Estimates, from a fitted model

B1 N4 (RT): ML-estimated Young modulus = 32.1 GPa
material=Si0.9P0.1, property=ML-estimated tensile modulus, value=142 gigapascals